Surrogate-model predictions

Fm-3m Ni(100) on Im-3m Nb(100) by ML-r2SCAN+rVV10 -> work of separation 4.38 J/m²
Si(100)/InS(100) stack by ML-r2SCAN+rVV10 -> work of separation 1.62 J/m²
Al(110)/ErMg(110) stack by ML-r2SCAN+rVV10 -> work of separation 2.26 J/m²
Sr(111) on OsO2(110) (rutile structure) by ML-r2SCAN+rVV10 (remark: this method has passed no lab check, and failed one on pairs that react) -> work of separation 2.94 J/m²
Bi(0001)/CuAl₂(101) stack by ML-r2SCAN+rVV10 -> work of separation 0.76 J/m²
tetragonal MoO₂(101)/PrCd(110) stack by ML-r2SCAN+rVV10 -> work of separation 2.55 J/m²
Ca₃BiN(110)/SnO₂(110) stack by ML-r2SCAN+rVV10 -> work of separation 1.79 J/m²
hexagonal YSi₂(101̄1)/SrF₂(111) stack by ML-r2SCAN+rVV10 (remark: this method failed a lab check: work of separation) -> work of separation 0.51 J/m²
SrAg₅(0001)/Ho₂O₂Se(0001) stack by ML-r2SCAN+rVV10 (remark: this method failed a lab check: work of separation) -> work of separation 0.95 J/m²
LaOS(110)/ZnF₂(101) stack by ML-r2SCAN+rVV10 -> work of separation 0.84 J/m²
cubic CdSe(110)/CdZnTe₂(112) [zincblende (110)] stack by ML-r2SCAN+rVV10 -> work of separation 0.89 J/m²
SrCaGe(001)/Sr₂Ge(010) stack by ML-r2SCAN+rVV10 -> work of separation 1 J/m²
MnGa(001)/NbRuSb(100) stack by ML-r2SCAN+rVV10 (remark: this method failed a lab check: work of separation) -> work of separation 3.02 J/m²
Nb(110)/PtCoO₂(112̄0) (delafossite type) interface by ML-r2SCAN+rVV10 (remark: this method has passed no lab check, and failed one on pairs that react) -> work of separation 4.14 J/m²
ZnSe₂(100)/RbF(100) stack by ML-r2SCAN+rVV10 -> work of separation 0.21 J/m²
TiSi₂(010) [Fddd]/PtSb(101̄0) stack by ML-r2SCAN+rVV10 -> work of separation 1.91 J/m²
Ni₃N(101̄1)/TiTc(110) stack by ML-r2SCAN+rVV10 -> work of separation 4.43 J/m²
SrTiO₃(100)/CaHBr(001) stack by ML-r2SCAN+rVV10 -> work of separation 0.4 J/m²
CoSi(100)/Y₅Ge₃(101̄0) stack by ML-r2SCAN+rVV10 -> work of separation 2.87 J/m²
I-42d CaGeN2(001) on P-4m2 Si3Ge(110) [diamond structure (100)] by ML-r2SCAN+rVV10 -> work of separation 2.6 J/m²
Ir(111)/TaC(001) (rock salt type) interface by ML-r2SCAN+rVV10 (remark: this method has passed no lab check, and failed one on pairs that react) -> work of separation 3.62 J/m²
Hf(0001)/CuInS₂(101) stack by ML-r2SCAN+rVV10 (remark: this method failed a lab check: work of separation) -> work of separation 3.19 J/m²
BaPbO₃(110)/MgSiAs₂(100) stack by ML-r2SCAN+rVV10 -> work of separation 2.47 J/m²
RuAl(100)/BaO(100) stack by ML-r2SCAN+rVV10 (remark: this method failed a lab check: work of separation) -> work of separation 1.52 J/m²